{"formula": "CaZr₂WSe₄O₄", "sg": "P2₁/c, #14", "xc": "ML-r2SCAN", "K0 [GPa]": 62}
{"formula": "GaH3", "sg": "P321", "case": "(0001) surface, from the bulk band edges", "xc": "ML-r2SCAN+U+rVV10", "ionisation energy [eV]": 7.5}
{"formula": "TaC (100)–1L SnS interface", "xc": "ML-r2SCAN+rVV10 with HSE06 band edges", "remark": "this method failed a lab check", "n-type Schottky barrier [eV]": 0.5}
{"formula": "film of hexagonal Sm (0001) on tetragonal AgAlSe₂ (101)", "xc": "ML-r2SCAN+rVV10 with HSE06 band edges", "remark": "this method failed a lab check; 4f levels left out", "n-type Schottky barrier [eV]": 0.4}
{"formula": "Pd (111) on top of anatase-type TiO₂ (001)", "xc": "ML-r2SCAN+rVV10 with HSE06 band edges", "n-type Schottky barrier [eV]": 0.7}
{"formula": "ZnCr₂(SeO₃)₄", "sg": "P2/m, #10", "case": "T = 300 K", "xc": "ML-r2SCAN", "kL (no isotope scattering) [W m⁻¹ K⁻¹]": 4}
{"formula": "K (110) on top of NaCl (110)", "xc": "ML-r2SCAN+rVV10", "remark": "this method failed a lab check", "work of interfacial separation per unit area [J m-2]": 0.2}
{"formula": "ZnGe(AsO₄)₂", "sg": "C2/m, #12", "xc": "ML-r2SCAN", "shear elastic modulus [GPa]": 58}
{"formula": "In₃Ga₂SiP₆(100) slab", "sg": "Pmc2₁, #26", "xc": "ML-r2SCAN+rVV10", "surface energy σ [J m-2]": 0.8}
{"formula": "monoclinic ZrS₃ (001)/cubic GaAs (111)B interface", "xc": "ML-r2SCAN+rVV10 with HSE06 band edges", "ΔEv (ZrS₃ relative to GaAs) [eV]": -1.7}
{"formula": "crystalline NbN–amorphous Al₂O₃ interface, with 7 O/nm² at the interface", "xc": "ML-r2SCAN", "remark": "a learned potential made the glass", "rigid work of separation [J m-2]": 3.3}
{"formula": "amorphous Te57La43 oxide", "xc": "ML-r2SCAN", "remark": "a learned potential made the glass", "formation energy [eV atom⁻¹]": -2.3}
{"formula": "Cu3ZnTe4", "sg": "P3m1", "xc": "ML-r2SCAN+rVV10", "ΔHf [eV atom⁻¹]": -0.1}
{"formula": "GeTeCl₂", "sg": "Pnna, #52", "xc": "ML-r2SCAN+rVV10", "predicted energy gap [eV]": 1.8}
{"formula": "Ca₄MgAl₁₀C₁₀", "sg": "P-3m1, #164", "case": "B on the C site (B_C)", "xc": "ML-r2SCAN with HSE06 band edges", "remark": "further charges may be stable", "(0/-1) level relative to the valence band maximum [eV]": 0.3}
{"formula": "ScZn₅Si(001) slab", "sg": "P4/mmm, #123", "xc": "ML-RPBE", "DFT-RPBE OH adsorption energy [eV]": -0.5}
{"formula": "CaZn₂Sb₂", "sg": "P-3m1, #164", "case": "Al on the Zn site (Al_Zn)", "xc": "ML-DD-RSH-CAM", "remark": "further charges may be stable", "(+1/0) level relative to the valence band maximum [eV]": 0.5}
{"formula": "largely disordered Ni₃Zr–amorphous ZrO₂ interface, with 4.5 O/nm² at the interface", "xc": "ML-r2SCAN", "remark": "a learned potential made the glass; this method failed a lab check", "EWF [eV]": 3.9}
{"formula": "C₂H₆MnO₆P₂", "sg": "P-1, #2", "case": "Cl on the O site (Cl_O), Δμ at the growth limit of lowest defect ΔHf", "xc": "ML-r2SCAN with HSE06 band edges", "remark": "further charges may be stable", "formation energy (EF = Eg/2) [eV]": 2.4}
{"formula": "Ga₂Si₂Se", "sg": "I4₁/amd, #141", "xc": "ML-r2SCAN", "predicted energy gap [eV]": 0.8}
{"formula": "Mg₂BeSb₂", "sg": "P4₂/nmc, #137", "case": "temperature: 300", "xc": "ML-r2SCAN+rVV10", "r2SCAN-BTE orientationally averaged lattice thermal conductivity at room temperature in the isotopically pure limit [W m⁻¹ K⁻¹]": 3.1}
{"formula": "Sr₀.₅Ca₀.₅SnO₃/PbZr₀.₇₅Sn₀.₂₅O₃ heterojunction grown on SrZr₀.₇₅Ti₀.₂₅O₃(001)", "xc": "an ML model of a dielectric-dependent hybrid+SOC", "remark": "this method failed a lab check", "ΔEv (Sr₀.₅Ca₀.₅SnO₃ relative to PbZr₀.₇₅Sn₀.₂₅O₃) [eV]": -1.4}
{"formula": "ordered AlSb₀.₂₅As₀.₇₅", "sg": "P-43m, #215", "case": "Mg on the Al site (Mg_Al)", "xc": "ML-r2SCAN+rVV10 with HSE06 band edges", "remark": "further charges may be stable", "(0/-1) level relative to the valence band maximum [eV]": 0.1}
{"formula": "GaN (0001)–ZrNi₂Si₂ interface", "xc": "ML-r2SCAN with HSE06 band edges", "remark": "this method failed a lab check", "n-type Schottky barrier [eV]": 0.5}
{"formula": "CoTiTa₃O₁₀", "sg": "P4₂nm, #102", "xc": "ML-HSE06", "predicted energy gap [eV]": 1.6}
{"formula": "HgTiS₂", "sg": "R-3m, #166", "xc": "ML-HSE06", "predicted energy gap [eV]": 0.0}
{"formula": "Sm₂In₂₀Bi₃Te₁₅", "sg": "Pm, #6", "xc": "ML-r2SCAN", "ΔHf [eV atom⁻¹]": -0.4}
{"formula": "a-Sc₀.₉₅Ti₀.₀₅O₀.₇₆₂N₀.₅₀₈", "xc": "an ML model of a learned potential", "density [g cm⁻³]": 3.9}
{"formula": "crystalline MoTaN₂–amorphous Al₂O₃ interface, with 7 O/nm² at the interface", "xc": "ML-r2SCAN", "remark": "a learned potential made the glass; this method failed a lab check", "EWF [eV]": 5.6}
{"formula": "tetragonal ZnCN₂ (110) grown on orthorhombic FeP₂ (010)", "xc": "ML-r2SCAN+rVV10", "remark": "this method failed a lab check", "interface separation energy [J m-2]": 0.7}
{"formula": "TiN (100)–1L ZrSe₂ interface", "xc": "ML-r2SCAN+rVV10", "unrelaxed W_sep [J m-2]": 1.0}
{"formula": "CdRh₂Se₄", "sg": "C2/m, #12", "xc": "ML-r2SCAN", "bare plasma frequency ωpl [eV]": 0.8}